Surrogate-model predictions for known or invented materials

Calculations on the (210) surface of PmY2P6Br3O18 (space group Pbcm) with ML-r2SCAN (remark: 4f levels left out) yield an E_vac − E_VBM of 6.86 eV. With ML-r2SCAN+rVV10, we obtain for the (110) surface of MgSiAs2 (space group I-42d) an E_vac − E_VBM of 5.52 eV. With ML-r2SCAN+rVV10, we obtain for the (01-2) surface of Al2Ti2O7 (space group P1) an E_vac − E_VBM of 7.38 eV. Calculations on the (102) surface of CuCd2GaTe4 (space group I-42m) with ML-r2SCAN+rVV10 yield an E_vac − E_VBM of 5.08 eV. Calculations on the (010) surface of SrV2O6 (space group P-1) with ML-r2SCAN+U+rVV10 yield an E_vac − E_VBM of 7.40 eV. With ML-r2SCAN+rVV10, we obtain for the (101) surface of CsH4I3 (space group C2/m) an E_vac − E_VBM of 6.22 eV. Calculations on the (010) surface of ZnGeAs2 (space group Pna21) with ML-r2SCAN+rVV10 yield an E_vac − E_VBM of 5.13 eV. Calculations on the (101) surface of Hg3Ga2O6 (space group I4/mmm) with ML-r2SCAN yield an E_vac − E_VBM of 6.32 eV. Calculations on the (100) surface of Cs2SrSnTe4 (space group I-42m) with ML-r2SCAN yield an E_vac − E_VBM of 5.43 eV. With ML-r2SCAN+rVV10, we obtain for the (11-20) surface of SmAg3Se3 (space group R-3) (remark: 4f levels left out) an E_vac − E_VBM of 5.36 eV. With ML-r2SCAN, we obtain for the (102) surface of LiHg2InTe4 (space group I-42m) an E_vac − E_VBM of 5.46 eV. With ML-r2SCAN+rVV10, we obtain for the (100) surface of Mg2SiO4 (space group Pnma) an E_vac − E_VBM of 5.74 eV. With ML-r2SCAN, we obtain for the (10-2) surface of MgZnSc2S5 (space group P-1) an E_vac − E_VBM of 6.18 eV. Calculations on the (010) surface of TmAuW2O8 (space group P2/c) with ML-r2SCAN (remark: 4f levels left out) yield an E_vac − E_VBM of 6.52 eV. Calculations on the (213) surface of K2CaSnSe4 (space group I-42m) with ML-r2SCAN+rVV10 yield an E_vac − E_VBM of 4.71 eV. Calculations on the (10-10) surface of PdS2 (space group P63/mmc) with ML-r2SCAN+rVV10 yield an E_vac − E_VBM of 5.36 eV. With ML-r2SCAN, we obtain for the (110) surface of Y3AsS3 (space group Pm-3m) an E_vac − E_VBM of 4.30 eV. Calculations on the (01-12) surface of AlInTeSe5 (space group R-3c) with ML-r2SCAN+rVV10 yield an E_vac − E_VBM of 5.60 eV. Calculations on the (0001) surface of PbHf2O6 (space group P321) with ML-r2SCAN+rVV10 yield an E_vac − E_VBM of 7.29 eV. With ML-r2SCAN, we obtain for the (001) surface of Pr4AlSnB3O15 (space group P-1) (remark: 4f levels left out) an E_vac − E_VBM of 6.16 eV. With ML-r2SCAN, we obtain for the (011) surface of Be6Fe3Ag3Cl2O13 (space group C2/c) an E_vac − E_VBM of 5.84 eV. With ML-r2SCAN+rVV10, we obtain for the (210) surface of Mg3PON3 (space group Pmn21) an E_vac − E_VBM of 4.40 eV. With ML-r2SCAN+rVV10, we obtain for the (11-20) surface of CdAlAsTe (space group R3m) an E_vac − E_VBM of 5.43 eV. With ML-r2SCAN+rVV10, we obtain for the (0001) surface of Sc2O2S (space group R-3m) an E_vac − E_VBM of 5.84 eV.